Formula, Symmetry, Method, Average electron effective mass [m_0]
AlBr3, R-3c, "ML-r²SCAN, without spin-orbit coupling, over all directions", 0.44
In2S3SeTl2, Fmm2, ML-r²SCAN+rVV10, 0.35
O7SrV2Zn, P21/c, ML-r2SCAN, 8.0
Pb2W3O10, C2/m, ML-r²SCAN+U, 1.87
Cd3Cl18CsMn3Rb2, C2, ML-r²SCAN+U+rVV10, 5.6
CsHfRbS2Se, P-3, ML-r²SCAN+rVV10, 1.10
Cs6Sc2AlF15, I4/m, ML-r2SCAN, 5.2
Cl6Ga2Hf, P-31m, ML-r²SCAN+rVV10, 3.8
B2Be2CaO6, Fddd, ML-r2SCAN, 0.61
Sc8Al2ZnIn2SiN14, P-1, ML-HSE06 with spin-orbit coupling where it matters, 0.75
Cl8In3Na3Sn, R3, ML-r²SCAN+U+rVV10, 0.95
Ag8In8S9Se4Te3, Cc, ML-r2SCAN, 0.132
BrF3O, P212121, ML-r²SCAN+rVV10, 2.57
CsMnPO4·H2O, Pmn21, ML-r²SCAN+U, 0.45
As2CaO7Zn, P21/c, ML-r²SCAN+U, 0.44
LaPb6S12Se6Tl9U2, P-1, ML-r²SCAN+rVV10, 5.1
HO8Rh2SSc, P21, ML-r2SCAN, 2.9
O6RaSr2Te, P21/c, ML-r2SCAN, 0.47
Ag2Br4Cl2Pt, C2/m, ML-r²SCAN+rVV10, 0.92
La5NO2S4, C2/m, ML-r2SCAN, 1.19
Cs2FeO2N4, I4/mmm, ML-r²SCAN+rVV10, 4.0
Cd6S5Se, C2/m, ML-r2SCAN, 0.156
CdGa2P4Sn, I-42m, "ML-HSE06 with spin-orbit coupling where it matters, over all directions", 0.135
NaHfAl2Zn2N5, C2, ML-r2SCAN, 0.40
BrHMgS, P63mc, ML-r²SCAN+rVV10, 0.38
AlF3O3RbTa, Ima2, ML-r2SCAN, 4.0
SrCu2Se2, R3m, ML-r2SCAN, 0.154
CsS5Sc3, Pnma, ML-r²SCAN+rVV10, 1.11
CdMgS9Sb2Sr2, Pnma, ML-r²SCAN+rVV10, 0.78
F2O2S, Fdd2, ML-r²SCAN+rVV10, 0.70
NaTlTeO5, C2/c, ML-r2SCAN, 0.34
CaDyO6Sc, P-31c, ML-r2SCAN, 3.7